## film of CoSi on AlGaN2 (0001)
ML-r²SCAN with HSE06 band edges results
remark: this method failed a lab check
electron barrier: 1.66 eV

## a-SiO2/a-HfO2 interface with Tl–Lu oxide interlayer (cation ratio 75:25)
ML-r2SCAN results
remark: a learned potential made the glass; this method failed a lab check; the HfO2 is largely crystalline
threshold shift: -0.972 V

## Nb(110) on Ca-ended CaZrO3(010) (orthorhombic perovskite structure)
ML-r²SCAN+rVV10 with HSE06 band edges results
electron barrier: 1.01 eV

## amorphous Sc0.35Al0.29Si0.24Ti0.12O1.68
an ML model of a learned potential results
density: 3.14 g/cm³

## HfGe on 3C-SiC(001)
ML-r2SCAN results
interface energy: 2.00 J/m²

## Sr3GeO (space group #62), F(O) defect
ML-HSE06 results
remark: further charges may be stable
transition level above valence band (+1/0): 0.69 eV

## Sr (111) in contact with CaF2 (110)
ML-r²SCAN+rVV10 with HSE06 band edges results
electron barrier: 1.80 eV

## Cr(110) on PtSi(111) (MnP structure)
ML-r²SCAN+rVV10 results
remark: this method failed a lab check
work of separation: 3.69 J/m²

## Ge15H9N11O10 (space group #2)
ML-r²SCAN+rVV10 results
mean electron effective mass: 0.66 electron masses

## Pd9NbSb2 (space group P4/mmm), (110) surface
ML-r2SCAN results
work function: 4.54 eV

## Ag3Ga (space group P-6m2), (21-32) surface
ML-r2SCAN results
surface energy: 0.87 J/m²

## amorphous Ge0.25Si0.11S0.64
ML-r²SCAN+D3 results
remark: a learned potential made the glass
formation energy: -0.38 eV/atom

## BaSnO3–SrTi0.5Sn0.5O3 heterointerface, (001) orientation, at the in-plane lattice constant of SrTiO3
an ML model of a dielectric-dependent hybrid + spin-orbit coupling results
remark: this method failed a lab check
electron barrier from the first layer into the second: 1.93 eV

## LaMn2Ga2 (space group #139)
ML-r2SCAN results
mean linear thermal expansion at 300 K: 13.1 ppm/K

## In5Ag4Te7PSe (space group #36), temperature: 300 K
ML-r²SCAN+rVV10 results
isotopically pure lattice thermal conductivity: 0.70 W/(m K)

## CdCN2 (space group R-3m), Li on Cd's site
ML-DD-RSH-CAM results
remark: further charges may be stable
transition level above valence band (0/-1): 0.51 eV

## Pb0.5Ca0.5SnO3–KTaO3 heterointerface, (001) orientation, at the in-plane lattice constant of PbZrO3
an ML model of a dielectric-dependent hybrid + spin-orbit coupling results
remark: this method failed a lab check
electron barrier from the first layer into the second: -0.09 eV

## MgSe0.1875S0.8125–Al0.5In0.5P heterointerface, (001) orientation, at the in-plane lattice constant of GaAs
ML-HSE06 + spin-orbit coupling results
remark: this method failed a lab check
electron barrier from the first layer into the second: -0.30 eV

## K3Zr3Cr3Ag6Sb2S18 (space group P-1)
ML-r2SCAN results
electronic permittivity: 8.1

## (110)-oriented ZnPd3Al4 surface (space group #65)
ML-r2SCAN results
surface energy: 1.23 J/m²

## PdGeTe4 (space group #10)
ML-r²SCAN+rVV10 results
shear modulus: 23.1 GPa

## SiGe3 covered by a-AlPO4
ML-r²SCAN with hybrid band edges results
remark: a learned potential made the glass; this method failed a lab check
electron barrier: 3.93 eV

## In5As3O3 (space group #25), V(O) defect
ML-r²SCAN with HSE06 band edges results
remark: further charges may be stable
transition level above valence band (0/-1): 0.71 eV

## Ba2MgZn3N4 (space group Fm-3m), (110) surface, from the bulk band edges
ML-HSE06 results
ionization potential: 3.50 eV